According to ML-r2SCAN, V<sub>9</sub>Ti<sub>3</sub>C<sub>6</sub>N in P1 has a σ<sub>abs</sub>/V for a small spherical nanoparticle in water at λ = 700–1350 nm of 4.6 μm²/μm³.
According to ML-r2SCAN, MnBiPd<sub>6</sub> in Pm-3n has a σ<sub>abs</sub>/V for a small spherical nanoparticle in water at λ = 700–1350 nm of 3.6 μm²/μm³.
At the ML-r2SCAN level, Pd<sub>3</sub>MgSr<sub>2</sub> in Cm shows a σ<sub>abs</sub>/V for a small spherical nanoparticle in water at λ = 700–1350 nm of 7.8 μm²/μm³.
At the ML-r2SCAN level, CrTiAsO in P4/nmm shows a σ<sub>abs</sub>/V for a small spherical nanoparticle in water at λ = 700–1350 nm of 5.4 μm²/μm³.
According to ML-r2SCAN, Tc6PSb in Pm-3 has a σ<sub>abs</sub>/V for a small spherical nanoparticle in water at λ = 700–1350 nm of 2.9 μm²/μm³.
At the ML-r2SCAN level, Ni<sub>2</sub>Co<sub>6</sub>FeCa<sub>2</sub>C<sub>6</sub> in Cmmm shows a σ<sub>abs</sub>/V for a small spherical nanoparticle in water at λ = 700–1350 nm of 4.7 μm²/μm³.
According to ML-r2SCAN+rVV10, OTe in Fm-3m has a σ<sub>abs</sub>/V for a small spherical nanoparticle in water at λ = 700–1350 nm of 1.6 μm²/μm³.
According to ML-r2SCAN, ZnRhNiLaGe in P4/nmm has a σ<sub>abs</sub>/V for a small spherical nanoparticle in water at λ = 700–1350 nm of 5.5 μm²/μm³.